Task: estimate the ML-r2SCAN result for orthorhombic AgSr₂SbS₄ (space group Fmm2).
Answer: density-of-states mass of conduction electrons 0.67 m_e

Task: estimate the ML-r²SCAN+rVV10 result for triclinic C₁₂H₃₀F₂O₁₄ (space group P-1).
Answer: density-of-states mass of conduction electrons 2.9 m_e